Values estimated by a neural network for possibly hypothetical materials (not simulated directly):

| crystal | method | remark | separation work [J m-2] |
|---|---|---|---|
| Cu(111) on YSi(010) (CrB structure) | ML-r²SCAN+rVV10 | this method failed a lab check | 2.4 |
| TiC(110)/CoAl(110) interface | ML-r²SCAN+rVV10 | this method failed a lab check | 4.2 |
| HfGeO4(112)/Bi(0001) interface | ML-r²SCAN+rVV10 | this method failed a lab check | 0.7 |
| Ti-terminated Ti5Si3(10−11)/Au(111) interface | ML-r²SCAN+rVV10 | this method failed a lab check | 3.3 |
| anatase-structured TiO2(001)/Pd(001) interface | ML-r²SCAN+rVV10 | this method failed a lab check | 1.4 |
| MoSi-terminated Mo5Si3(110)/CoAl(110) interface | ML-r²SCAN+rVV10 | this method failed a lab check | 4.1 |
| Y(0001) on LaScO3(010) (orthorhombic perovskite structure) | ML-r²SCAN+rVV10 | this method failed a lab check | 2.4 |
| Ir(001) on B-ended ReB2(0001) (rhenium diboride structure) | ML-r²SCAN+rVV10 | this method failed a lab check | 4.4 |
| La-terminated La2SiO5(010)/Al(111) interface | ML-r²SCAN+rVV10 | this method failed a lab check | 0.9 |
| O-terminated PtCoO2(01−11)/Pd(111) interface | ML-r²SCAN+rVV10 | this method failed a lab check | 2.3 |
| NaF(001)/Mo(110) interface | ML-r²SCAN+rVV10 | this method failed a lab check | 0.4 |
| MoSi2(101)/Pd(001) interface | ML-r²SCAN+rVV10 | this method failed a lab check | 4.5 |
| LiTaO3(10−10)/Sb(0001) interface | ML-r²SCAN+rVV10 | this method failed a lab check | 0.3 |
| LiGaO2(010)/Hf(0001) interface | ML-r²SCAN+rVV10 | this method failed a lab check | 2.9 |
| Ga(010) on Zr-ended CaZrO3(010) (orthorhombic perovskite structure) | ML-r²SCAN+rVV10 | this method failed a lab check | 1.0 |
| Ir(001) on WC-ended W2C(110) (ζ-Fe2N structure) | ML-r²SCAN+rVV10 | this method failed a lab check | 5.4 |
| SrMoO4(112)/RuAl(110) interface | ML-r²SCAN+rVV10 | this method failed a lab check | 0.9 |
| C-terminated Ti3AlC(001)/Bi(0001) interface | ML-r²SCAN+rVV10 | this method failed a lab check | 1.1 |
| corundum-structured In2O3(0001)/Bi(0001) interface | ML-r²SCAN+rVV10 | this method failed a lab check | 0.7 |
| ScPO4(100)/Na(110) interface | ML-r²SCAN+rVV10 | this method failed a lab check | 0.6 |
| Ta2O5(110)/Sb(0001) interface | ML-r²SCAN+rVV10 | this method failed a lab check | 0.4 |
| Tl(0001) on Ta2B(101) (CuAl2 structure) | ML-r²SCAN+rVV10 | this method failed a lab check | 2.2 |
| ZrN(110)/Pb(111) interface | ML-r²SCAN+rVV10 | this method failed a lab check | 1.8 |
| LaGaO3(010)/La(001) interface | ML-r²SCAN+rVV10 | this method failed a lab check | 3.5 |
| LaOCl(001)/Cu(001) interface | ML-r²SCAN+rVV10 | this method failed a lab check | 0.5 |
| TiSi(210)/V(110) interface | ML-r²SCAN+rVV10 | this method failed a lab check | 4.1 |
| AgMg(110) on PtCoO2(01−12) (delafossite structure) | ML-r²SCAN+rVV10 | this method failed a lab check | 2.3 |
| Pt2Si(101)/Mo(110) interface | ML-r²SCAN+rVV10 | this method failed a lab check | 3.8 |
| Co-terminated CoSi(111)/Ni(111) interface | ML-r²SCAN+rVV10 | this method failed a lab check | 3.9 |
| Al2SiO5(101)/Ni(111) interface | ML-r²SCAN+rVV10 | this method failed a lab check | 1.0 |
| Pt(111) on WO3(−101) (monoclinic tungsten trioxide structure) | ML-r²SCAN+rVV10 | this method failed a lab check | 0.5 |
| ScB2(10−11)/TiN(001) interface | ML-r²SCAN+rVV10 | this method failed a lab check | 1.8 |